Ra4Ba2O (Fd-3m) was studied in ML-r²SCAN, where its reflectance at 633 nm equals 55.4 %. Within ML-r²SCAN, Mg2Pd9Si (Pnma) is found to have a reflectance at 633 nm of 62.0 %. YHf2Mo4Si4 (Immm) was studied in ML-r²SCAN, where its reflectance at 633 nm equals 52.8 %. Within ML-r²SCAN, Sr2Pd3Ga4Sn (P-4m2) is found to have a reflectance at 633 nm of 65.2 %. La2YNi4Zn2 (C2/m) was studied in ML-r²SCAN, where its reflectance at 633 nm equals 56.4 %. Within ML-r²SCAN, Ru2B3 (R-3m) is found to have a reflectance at 633 nm of 43.7 %. Sc4CuCo2Sn (R-3m) was studied in ML-r²SCAN, where its reflectance at 633 nm equals 45.5 %. Within ML-r²SCAN, SrZn5Ni7 (Imm2) is found to have a reflectance at 633 nm of 62.0 %. Y3CoTi2 (Cmmm) was studied in ML-r²SCAN, where its reflectance at 633 nm equals 50.9 %. Within ML-r²SCAN, Mn3Co4Ga (I4/mmm) is found to have a reflectance at 633 nm of 44.2 %. Within ML-r²SCAN, TbCd3 (Cmcm) is found to have a reflectance at 633 nm of 59.7 %. NiCa2Zn6 (P-3m1) was studied in ML-r²SCAN, where its reflectance at 633 nm equals 72.1 %. Within ML-r²SCAN, CaNi5Ga4 (P4/mmm) is found to have a reflectance at 633 nm of 57.3 %. Within ML-r²SCAN, ScCuZnIn (F-43m) is found to have a reflectance at 633 nm of 57.1 %. Ba12In3GePd8 (I4mm) was studied in ML-r²SCAN, where its reflectance at 633 nm equals 46.7 %. Within ML-r²SCAN, Sc2InGe2 (P4/mbm) is found to have a reflectance at 633 nm of 54.8 %.